In place of calculations or measurements, all entries below give a machine-learned model's estimate of what the named method would yield. Some random noise has been added.

Result for Li on Ge's site next to interstitial Li in diamond-cubic Ge (Fd-3m), estimated HSE06 hybrid DFT level, binding energy (positive if they attract) (between neutral defects): 1.6 eV.
Modelling Li on Ge's site next to interstitial Li in diamond-cubic Ge (Fd-3m) with estimated HSE06 hybrid DFT, one finds that the complex binding energy (neutral pair from neutral constituents, energy cost of separating the pair) is 1.7 eV.
Note on S incorporated on the Ge sublattice paired with Hf incorporated on the Ge sublattice (S_Ge–Hf_Ge) in zinc-blende SiGe (compositionally ordered alloy): binding energy (positive if they attract) (between neutral defects) with estimated HSE06 hybrid DFT is 0.34 eV.
If you need the trapping energy (energy released when the neutral cluster binds one more neutral interstitial) for an interstitial O atom added to a vacant site bordered by two As in substitutional positions in diamond cubic Si (Fd-3m), estimated HSE06 hybrid DFT gives 2.71 eV.
If you need the binding energy (positive if they attract) (between neutral defects) for a lanthanum dopant on a silicon site paired with a nitrogen dopant on a germanium site (La_Si–N_Ge) in zinc-blende SiGe (ordered arrangement of the alloy atoms), estimated HSE06 hybrid DFT gives 3.9 eV.
The binding energy (positive if they attract) (between neutral defects) obtained with estimated HSE06 hybrid DFT for a Fe-on-Ge substitution paired with a Ni-on-Si substitution (FeGe–NiSi) in zinc-blende Si0.5Ge0.5 (modeled as an ordered alloy) is about 0.6 eV.
System: Nb_i-Co_Ge in α-Ge; functional: estimated HSE06 hybrid DFT; pairing energy (neutral pair from neutral constituents, > 0 is attractive): about 2.6 eV.
Next is H on Ge's site next to interstitial Ag in diamond-cubic Ge (Fd-3m), where estimated HSE06 hybrid DFT puts the binding energy (neutral defects, > 0 is attractive) at 2.32 eV.
The table lists the estimated HSE06 hybrid DFT attachment energy (one extra neutral interstitial joining a neutral cluster, positive if bound) for a vacant site bordered by one P in substitutional positions in diamond-cubic germanium with the S interstitial attached as 3.60 eV.
Checked the estimated HSE06 hybrid DFT association energy for neutral defects (> 0 is attractive) for a pair made of F in an interstitial position and Pd on a lattice site in diamond-cubic Ge (Fd-3m, no. 227) and got 0.92 eV.
Our estimated HSE06 hybrid DFT estimate of the binding energy E_b (isolated defects minus complex) for neutral pair from neutral constituents for an Y–Ta defect pair (Y_Si–Ta_i) in zinc-blende GeSi (alloy with ordered site occupancy) is 2.3 eV.
For the E_bind for neutral defects (positive = bound) for substitutional Ge adjacent to substitutional Au in Si, the estimated HSE06 hybrid DFT value is 0.2 eV.
In the estimated HSE06 hybrid DFT description of B on Si's site next to interstitial W in zinc-blende SiGe (F-43m, an ordered alloy), the binding energy (positive if they attract) (between neutral defects) is 1.5 eV.
